Surrogate-model predictions (not calculations).

Within ML-r2SCAN+rVV10, the ReBrCl3(010) surface [No. 61] is found to have a surface energy of 0.14 J m-2.
the Y3OPt8(0001) surface [No. 160] was studied in ML-DFT-r2SCAN, where its surface energy equals 1.41 J m-2.
Within ML-DFT-r2SCAN, the Sc3MgPd4(110) surface [No. 229] is found to have a surface energy of 1.22 J m-2.
Within ML-DFT-PBEsol, the (111) surface of Ti5MoPd5S4 [P1] is found to have a surface energy of 1.38 J m-2.
the AgAlTeO(011) surface [No. 24] was studied in ML-r2SCAN+rVV10, where its surface energy equals 0.52 J m-2.
the Si7Co(310) surface [No. 229] was studied in ML-DFT-r2SCAN, where its surface energy equals 1.26 J m-2.
Within ML-DFT-r2SCAN, the Li7Mo12S16(100) surface [No. 1] is found to have a surface energy of 0.49 J m-2.
Within ML-DFT-r2SCAN, the LaSmRhBiO6(11-3) surface [No. 7] is found to have a surface energy of 1.21 J m-2.
Within ML-DFT-r2SCAN, the YZn3P(01-12) surface [No. 166] is found to have a surface energy of 0.89 J m-2.
the Fr2S3(001) surface [No. 36] was studied in ML-DFT-r2SCAN, where its surface energy equals 0.16 J m-2.
Within ML-DFT-r2SCAN, the Fe3Co4Si(110) surface [No. 229] is found to have a surface energy of 2.51 J m-2.
Within ML-r2SCAN+rVV10, the (100) surface of barium diselenide (BaSe2) [No. 15] is found to have a surface energy of 0.41 J m-2.
the VNiRhGa(001) surface [No. 119] was studied in ML-DFT-r2SCAN, where its surface energy equals 2.37 J m-2.
Within ML-DFT-r2SCAN, the (113) surface of Zr15PaTi3As2N6 [Fmm2] is found to have a surface energy of 1.95 J m-2.
the NaRh4As12(110) surface [No. 204] was studied in ML-DFT-r2SCAN, where its surface energy equals 0.96 J m-2.
The (001) surface of BiP3 [P4/nmm] was studied in ML-r2SCAN+rVV10, where its surface energy equals 0.24 J m-2.